These calculated values have been blurred a little, so none is exact

crystal, symmetry, case, theory, result
4H-silicon carbide, P63mc, F-O pair (F_C–O_i), approximate hybrid DFT (HSE06), "pairing energy (F_C (q = 0) + O_i (q = 0) ⇌ (F_C-O_i) (q = 0), > 0 is attractive) 5.3 eV"
monoclinic HfO2, P21/c, F on O's site next to La on Hf's site, approximate hybrid DFT (HSE06), "pairing energy (neutral defects, > 0 is attractive) 5.16 eV"